Q: What does ML-r2SCAN+U on a learned potential's paths give for Ba<sub>i</sub> migration in barium manganese bismuth oxide (BaMnBiO<sub>4</sub>) (space group #143) (ion charge: 2, path: the easiest)?
A: The migration barrier E<sub>m</sub> is 0.59 eV.

Task: estimate the ML-HSE06 on a learned potential's paths result for Cd migration by the vacancy mechanism in CdInPTe (space group R3m) (charge: 2, path: the easiest).
Answer: migration barrier E<sub>m</sub> 0.98 eV

Q: What does ML-HSE06 on a learned potential's paths give for vacancy-mediated Mg self-diffusion in MgCO<sub>3</sub> (magnesium carbonate) (space group #62) (ion charge: 2, path: the easiest)?
A: The migration barrier E<sub>m</sub> is 1.55 eV.

Q: What does ML-r2SCAN on a learned potential's paths give for Zn<sub>i</sub> migration in Zn<sub>8</sub>TeO<sub>7</sub> (space group #216) (ion charge: 2, path: the easiest)?
A: The migration barrier E<sub>m</sub> is 0.48 eV.

Q: What does ML-r2SCAN on a learned potential's paths give for vacancy-mediated Co self-diffusion in bismuth cobalt gallium oxide (BiCo<sub>2</sub>GaO<sub>5</sub>) (space group #2) (ion charge: 1, path: the easiest)?
A: The migration barrier E<sub>m</sub> is 1.07 eV.

Task: estimate the ML-r2SCAN on a learned potential's paths result for Na migration by the interstitial mechanism in NaInTe (space group Cmcm) (charge: 1, path: the easiest).
Answer: migration barrier E<sub>m</sub> 0.20 eV

Q: What does ML-r2SCAN on a learned potential's paths give for H migration by the vacancy mechanism in ZrTaH (space group P4/nmm) (path: the easiest)?
A: The migration barrier E<sub>m</sub> is 1.14 eV.

Q: What does ML-HSE06 on a learned potential's paths give for vacancy-mediated Mn self-diffusion in thallium manganese aluminum fluoride (TlMnAlF<sub>6</sub>) (space group #74) (ion charge: 1, path: the easiest)?
A: The migration barrier E<sub>m</sub> is 1.19 eV.

Q: What does ML-HSE06 on a learned potential's paths give for Br<sub>i</sub> migration in Rb<sub>2</sub>PdBr<sub>4</sub> (rubidium tetrabromopalladate(II)) (space group #123) (ion charge: -1, path: the easiest)?
A: The migration barrier E<sub>m</sub> is 0.64 eV.

Q: What does ML-r2SCAN on a learned potential's paths give for vacancy-mediated Mg self-diffusion in magnesium gallium hafnium nitride (MgGa<sub>2</sub>HfN<sub>4</sub>) (space group #121) (ion charge: 2, path: the easiest)?
A: The migration barrier E<sub>m</sub> is 2.83 eV.

Task: estimate the ML-r2SCAN on a learned potential's paths result for vacancy-mediated Ca self-diffusion in Ca<sub>3</sub>(GdH<sub>4</sub>)<sub>3</sub>(GdO<sub>3</sub>) (space group #36) (ion charge: 2, path: the easiest).
Answer: migration barrier E<sub>m</sub> 1.23 eV

Q: What does ML-r2SCAN on a learned potential's paths give for N migration by the vacancy mechanism in Ba4NTe (space group C2/c) (path: the easiest)?
A: The migration barrier E<sub>m</sub> is 1.37 eV.

Q: What does ML-r2SCAN on a learned potential's paths give for vacancy-mediated O self-diffusion in ZnAl<sub>2</sub>O<sub>4</sub> (zinc aluminate) (space group #227) (ion charge: -2, path: the easiest)?
A: The migration barrier E<sub>m</sub> is 1.43 eV.

Q: What does ML-r2SCAN on a learned potential's paths give for vacancy-mediated Fe self-diffusion in FeSi (iron monosilicide) (space group #198) (path: the easiest)?
A: The migration barrier E<sub>m</sub> is 2.36 eV.

Q: What does ML-r2SCAN+U+rVV10 on a learned potential's paths give for O migration by the vacancy mechanism in GdO2 (space group P-3m1) (charge: -2, path: the easiest)?
A: The migration barrier E<sub>m</sub> is 0.79 eV.

Task: estimate the ML-r2SCAN on a learned potential's paths result for O<sub>i</sub> migration in Rb<sub>6</sub>Si<sub>10</sub>O<sub>23</sub> (space group #189) (ion charge: 2, path: the easiest).
Answer: migration barrier E<sub>m</sub> 1.24 eV